Approximate values: calculated results with some random noise added.

With exchange and correlation described by approximate PBE0, the complex binding energy (C_O′′ + Zr_Si^{×} → (C_O–Zr_Si)′′, isolated defects minus complex) for the complex formed by silicon-site zirconium and oxygen-site carbon in α-quartz SiO2 (P3221) (remark: C_O–Zr_Si(-2) has rearranged away from the named sites) is 1.3 eV.
Turning to the complex formed by hydrogen in an interstitial position and aluminum-site gallium in wurtzite AlN, the approximate HSE complex binding energy (Ga_Al^{×} + H_i′ → (Ga_Al–H_i)′, isolated defects minus complex) amounts to about -0.41 eV.
In the approximate r²SCAN description of an oxygen–lanthanum divacancy in hexagonal La2O3 (P-3m1), the complex binding energy (V_La′′′ + V_O^{••} → (V_La–V_O)′, isolated defects minus complex) is 1.79 eV.
Result for the complex formed by hafnium-site yttrium and oxygen-site sulfur in monoclinic HfO2 (remark: a level of S_O–Y_Hf may be missing), approximate PBE0 level, complex binding energy (S_O^{••••} + Y_Hf′ → (S_O–Y_Hf)^{•••}, isolated defects minus complex): 1.31 eV.
Within approximate r²SCAN, the complex binding energy (C_O^{•••} + Si_Hf^{×} → (C_O–Si_Hf)^{•••}, isolated defects minus complex) for the complex formed by hafnium-site silicon and oxygen-site carbon in monoclinic HfO2 comes to about 2.79 eV.
Approximate HSE | Be on Ga's site next to a vacancy of Ga in zinc-blende GaAs (F-43m) (remark: Be_Ga–v_Ga can rearrange into a lower defect; v_Ga can rearrange into a lower defect) | complex binding energy (Be_Ga′ + V_Ga′ → (Be_Ga–V_Ga)′′, isolated defects minus complex) | about -0.44 eV
Approximate HSE predicts the complex binding energy (Al_Zr^{•} + Cl_O^{•••} → (Al_Zr–Cl_O)^{••••}, isolated defects minus complex) for the complex formed by oxygen-site chlorine and zirconium-site aluminum in monoclinic ZrO2 (remark: the host may rearrange around Al_Zr–Cl_O(+4); the host may rearrange around Al_Zr(+1); the host may rearrange around Cl_O(+3)) to be 2.27 eV.
